# Approximate values from a learned model for known or invented materials

[ML-r2SCAN+U] Li3CrO4 (P212121, orthorhombic) (remark: without LO-TO splitting): highest optical phonon frequency at Γ = 882 cm-1
[ML-r²SCAN] CaV2Si2TeO12 (Pm) (remark: without LO-TO splitting): highest optical phonon frequency at Γ = 1098 cm-1
[ML-r²SCAN] Cs2PtF6 (P-3m1, trigonal) (remark: without LO-TO splitting): highest optical phonon frequency at Γ = 579 cm-1
[ML-r²SCAN] K4Mg3H10 (Cmce) (remark: without LO-TO splitting): highest optical phonon frequency at Γ = 1418 cm-1
[ML-r²SCAN] GaAl7Sb8 (P3m1) (remark: without LO-TO splitting): highest optical phonon frequency at Γ = 337 cm-1
[ML-r2SCAN+rVV10] NaGdF4 (P-1) (remark: without LO-TO splitting): highest optical phonon frequency at Γ = 468 cm-1
[ML-r2SCAN+rVV10] Sc2CBr2 (P-3m1, trigonal) (remark: without LO-TO splitting): highest optical phonon frequency at Γ = 585 cm-1
[ML-HSE] Ca4SbNTe (Cmcm, orthorhombic) (remark: without LO-TO splitting): highest optical phonon frequency at Γ = 455 cm-1